Estimates from a network trained on simulations for materials that may not exist (not simulated directly).

In2Sc22Sn14SrTa28 [P3m1] / ML-r2SCAN / resistivity times mean free path along worst axis 60 ×10⁻¹⁶ Ω m²